Rough figures, taken from calculations and perturbed at random

Q: What does approximate HSE06 give for Al on Hf's site next to interstitial H in HfZrO4 in Pc (an ordered alloy)?
A: The E_C − ε(+1/0) is 4.25 eV.